# Neural-network predictions for possibly hypothetical materials

Im-3m Ra(100) on an I-43d Sc4C3(110) substrate by ML-r2SCAN+rVV10 (remark: this method failed a lab check) -> work of separation W_sep 1.18 J/m2
P2/c YTaO4(001) on F-43m SiGe(110) by ML-r2SCAN+rVV10 (remark: this method failed a lab check) -> work of separation W_sep 1.12 J/m2
P-3m1 Ta2C(0001) on a R-3m SnSb2Te4(0001) substrate by ML-r2SCAN+rVV10 (remark: this method failed a lab check) -> work of separation W_sep 2.19 J/m2
P63mc CdBr2(0001) [4H polytype] on an I41/a BaMoO4(112) substrate by ML-r2SCAN+rVV10 (remark: this method failed a lab check) -> work of separation W_sep 0.26 J/m2
Fm-3m HfO2(110) on a F-43m SiC(110) substrate by ML-r2SCAN+rVV10 (remark: this method failed a lab check) -> work of separation W_sep 2.42 J/m2
Pnma LaGaO3(100) on a P-3m1 HfS2(0001) substrate by ML-r2SCAN+rVV10 (remark: this method failed a lab check) -> work of separation W_sep 0.40 J/m2
Fm-3m NbN(100) on a Fm-3m YSe(100) substrate by ML-r2SCAN+rVV10 (remark: this method failed a lab check) -> work of separation W_sep 1.24 J/m2
Ccce AuSn4(001) on a Fm-3m LiI(111) substrate by ML-r2SCAN+rVV10 (remark: this method failed a lab check) -> work of separation W_sep 0.32 J/m2
R-3m Sr3V2O8(0001) on a Fm-3m CaF2(111) substrate by ML-r2SCAN+rVV10 (remark: this method failed a lab check) -> work of separation W_sep 0.52 J/m2
P63/mmc WS2(0001) on a P6/mmm TaB2(0001) substrate by ML-r2SCAN+rVV10 (remark: this method failed a lab check) -> work of separation W_sep 1.82 J/m2
F-43m ZnSe(110) on an Imma SiB3(110) substrate by ML-r2SCAN+rVV10 (remark: this method failed a lab check) -> work of separation W_sep 1.30 J/m2
I41/amd Sn(110) on a Pm-3n Nb3Au(110) substrate by ML-r2SCAN+rVV10 (remark: this method failed a lab check) -> work of separation W_sep 3.37 J/m2
I4/mmm TiAl3(001) on I41/amd Mo2N(001), fit 3 by ML-r2SCAN+rVV10 (remark: this method failed a lab check) -> work of separation W_sep 3.66 J/m2
Fd-3m SrPd2(110) on a F-43m BeS(111)A substrate, lattice match 2 by ML-r2SCAN+rVV10 (remark: this method failed a lab check) -> work of separation W_sep 1.53 J/m2
P-3m1 HfS2(0001) on a Pnma Sb2Se3(100) substrate by ML-r2SCAN+rVV10 (remark: this method failed a lab check) -> work of separation W_sep 0.21 J/m2
Pnma PtSi(101) on a R-3 SbI3(0001) substrate by ML-r2SCAN+rVV10 (remark: this method failed a lab check) -> work of separation W_sep 0.47 J/m2
Im-3m Ta(110) on an I-42d CuInS2(101) substrate, lattice match 2 by ML-r2SCAN+rVV10 (remark: this method failed a lab check) -> work of separation W_sep 3.04 J/m2
P-6m2 MoC(11-20) on a Pna21 CdP2(010) substrate by ML-r2SCAN+rVV10 (remark: this method failed a lab check) -> work of separation W_sep 2.10 J/m2
Fm-3m KF(100) on a P42/mnm MgF2(110) substrate by ML-r2SCAN+rVV10 (remark: this method failed a lab check) -> work of separation W_sep 0.46 J/m2
I-42d CuInSe2(101) on a Fm-3m RbBr(100) substrate by ML-r2SCAN+rVV10 (remark: this method failed a lab check) -> work of separation W_sep 0.21 J/m2
I4/mmm BaO2(001) on a P6/mmm YCu5(10-10) substrate by ML-r2SCAN+rVV10 (remark: this method failed a lab check) -> work of separation W_sep 4.56 J/m2
P21/c TaON(100) on a Fm-3m NaCl(100) substrate by ML-r2SCAN+rVV10 (remark: this method failed a lab check) -> work of separation W_sep 0.53 J/m2
Pm-3m Ba3SnO(110) on F-43m GaP(110) by ML-r2SCAN+rVV10 (remark: this method failed a lab check) -> work of separation W_sep 0.86 J/m2
Fd-3m PrMg2(110) on Pnma CaTiO3(100) by ML-r2SCAN+rVV10 (remark: this method failed a lab check) -> work of separation W_sep 1.80 J/m2